formula & symmetry & case & theory & remark & ionization potential [eV] \\
\hline
(001)-oriented CdNb4O9 surface & #85 & from the bulk band edges & ML-r2SCAN+U & - & 5.1 \\
(130)-oriented SrLa2GeN4 surface & #63 & from the bulk band edges & ML-r²SCAN & - & 3.1 \\
(100)-oriented Ag2TaNbO6 surface & #123 & from the bulk band edges & ML-HSE & - & 6.7 \\
(100)-oriented Ga2Ge2O7 surface & #15 & from the bulk band edges & ML-r²SCAN & - & 8.9 \\
(101)-oriented Ba3Ga2N4 surface & #15 & from the bulk band edges & ML-HSE & - & 2.5 \\
Mg3Cd9Fe4Se6S12 & P-43m & (100) surface, from the bulk band edges & ML-HSE & - & 6.5 \\
Ca3AsC3 & R-3 & (10-11) surface, from the bulk band edges & ML-r²SCAN & - & 2.9 \\
CaCoTe2O8 & Cmmm & (010) surface, from the bulk band edges & ML-HSE & - & 7.5 \\
(10-2)-oriented H12C6N11O4 surface & #4 & from the bulk band edges & ML-r2SCAN+rVV10 & - & 6.5 \\
(2-1-11)-oriented BaCdGa4O8 surface & #162 & from the bulk band edges & ML-r²SCAN & - & 7.0 \\
(010)-oriented Li2IrGeSe4 surface & #7 & from the bulk band edges & ML-HSE & - & 5.7 \\
(010)-oriented HgTi2O5 surface & #2 & from the bulk band edges & ML-r²SCAN & - & 7.2 \\
(11-20)-oriented Rb3Y2Cl9 surface & #167 & from the bulk band edges & ML-HSE & - & 7.5 \\
Zn4MnGa2S6F4 & Cmce & (001) surface, from the bulk band edges & ML-HSE & - & 7.4 \\
(010)-oriented Ba2InTaO6 surface & #14 & from the bulk band edges & ML-r²SCAN & - & 6.6 \\
(120)-oriented SrHfO3 surface & #74 & from the bulk band edges & ML-HSE & - & 6.9 \\
Cs3Gd(PO4)2 & P21 & (11-1) surface, from the bulk band edges & ML-r2SCAN+U & - & 5.2 \\
(110)-oriented ScTaO4 surface & #60 & from the bulk band edges & ML-r²SCAN & - & 7.5 \\
(100)-oriented Al2TiO5 surface & #63 & from the bulk band edges & ML-HSE & - & 7.6 \\
MgGa2C2 & P-3m1 & (10-10) surface, from the bulk band edges & ML-HSE & - & 3.6 \\
(010)-oriented Zn2InO2N surface & #36 & from the bulk band edges & ML-r²SCAN & - & 5.8 \\
(110)-oriented NaHoF4 surface & #15 & from the bulk band edges & ML-r²SCAN & 4f levels left out & 8.1 \\
BeSnSb2 & I-42d & (001) surface, from the bulk band edges & ML-HSE & - & 4.8 \\
(110)-oriented TlSnPSe4 surface & #33 & from the bulk band edges & ML-r2SCAN+rVV10 & - & 5.0 \\